| Crystal | Functional | Remark | Result |
|---|---|---|---|
| PdSn3/Ga2AsP(110) stack | ML-r2SCAN | - | interface energy 0.70 J/m² |
| Lu2O3(100) with a MgWO4(110) overlayer | ML-r2SCAN+rVV10 with HSE06 band edges | - | valence offset (film less substrate) -1.06 eV |
| Cd3Cu on amorphous ZrO2 | ML-r2SCAN | a learned potential made the glass | unrelaxed work of separation 0.51 J/m² |
| amorphous Si81Mg16Ta3 oxide | ML-HSE06 | a learned potential made the glass | predicted gap with tail states 5.53 eV |